Output of a DFT surrogate for materials that may not exist (not first-principles results):

Calculations on TiMoAl2Si2 in Pnc2 with ML-r2SCAN yield a mean sound speed of 5.14 km/s.